Properties predicted by machine learning for known or invented materials (not first-principles results).

WCoZn₂N₄ in I4̄2m by ML-r²SCAN → predicted band gap 0.94 eV
GaZn₃Au₄Sr₂ in P4̄m2 by ML-r²SCAN → K_0 74 GPa
Ti3GaSi5 in Cmcm, (021) surface by ML-r²SCAN → surface energy 1.74 J/m2
Sn₂Mg₃RhSc₃ in P6̄2m by ML-r²SCAN → plasma frequency ω_p 2.80 eV
InPrO₃ in P6₃cm, (112̄1)-oriented surface by ML-r²SCAN (remark: 4f levels left out) → ionization potential 5.67 eV
1L MoTe₂ in contact with Al(100) by ML-r2SCAN+rVV10 with HSE06 band edges (remark: this method failed a lab check) → E_c − E_F at the interface 0.63 eV
junction between ZnCdSe (68.75% Zn) and In₀.₉₃₇₅Al₀.₀₆₂₅P₀.₆₂₅Sb₀.₃₇₅, (001) orientation, at the in-plane lattice constant of Al₀.₆₂₅Ga₀.₃₇₅Sb by ML-HSE06 + SOC (remark: this method failed a lab check) → conduction band lineup (second layer measured from the first layer) -0.04 eV
PtSO₄ in Pccm, migration of the oxygen interstitial, path: the easiest by ML-r2SCAN on a learned potential's paths → activation barrier for hopping 0.73 eV
CNBr in P4/nmm, (001) surface by ML-r²SCAN → ionization potential 7.18 eV
Hg₂SrO₃ in Cc by ML-r2SCANh → high-frequency dielectric constant ε_∞ 4.35
a-Fe₇₇In₆Mo₅Zr₁₂ by ML-r²SCAN (remark: a learned potential made the glass) → mass density ρ_m 7.74 g/cm3
Ni₃Cr₃O in P2₁ by ML-r²SCAN → average linear thermal expansion coefficient at 300 K 11.6 10⁻⁶/K